Surrogate-model predictions for possibly hypothetical materials (not calculations)

ML-DFT-r2SCAN predicts that K2LiVO4 (Cmc2_1) has an ε_s of 7. ML-r2SCAN and r2SCAN+rVV10 gives Na4WSe4S (P4/nmm) an ε_s of 8. ML-r2SCAN+U+rVV10 and PBEsol+U gives YCrMoO6 (Cm) an ε_s of 17. ML-PBEsol+U predicts that CdV4O9 (P-6) has an ε_s of 16. ML-r2SCAN+U and HSE06 gives Sn3B7O13Br (F-43c) an ε_s of 16. ML-DFT-r2SCAN predicts that Zn2Sn2AsP3 (C2) has an ε_s of 13. ML-r2SCANh predicts that LuTaO3 (R3m) has an ε_s of 14. ML-DFT-r2SCAN gives KLi2SbS4 (I-42m) an ε_s of 8.